Approximate values from a learned model for possibly hypothetical materials

Calculations on K7Y7LuAgF32 in P21 with ML-r2SCAN yield a hole effective mass mh* of 47 m_e.

Calculations on a vanadium substitutional on Ti in Ag2TiF6 in P-62m with ML-HSE06 (remark: further charges may be stable) yield a charge-state transition level (+1/0) referenced to the VBM of 1.0 eV.

Calculations on β-Al0.75In0.5Ga0.75O3/β-(InxGa1−x)2O3 (x = 0.125), (010) orientation, at the in-plane lattice constant of β-Ga2O3 with an ML model of a dielectric-dependent hybrid + SOC (remark: this method failed a lab check) yield a CBO (β-In0.25Ga1.75O3 − β-Al0.75In0.5Ga0.75O3) of -0.2 eV.

Calculations on LaV3S4 in Pm-3n with ML-HSE06 yield an estimated band gap Eg of 0.0 eV.

With ML-r2SCAN, we obtain for Ba3CuSb3 in Cmce a high-frequency dielectric constant ε∞ (r2SCAN) of 12.

With ML-r2SCAN, we obtain for the Co15AgB16 (001) surface in Cm an electron work function of 4.9 eV.

Calculations on C6H6CeNO8S in P-1 with ML-r2SCAN yield a hole effective mass mh* of 34 m_e.

Calculations on the point defect F(O) in Sr9Cu2Zn4O14 in C2/m with ML-r2SCAN with HSE06 band edges (remark: further charges may be stable) yield a charge-state transition level (0/−1) referenced to the VBM of 3.2 eV.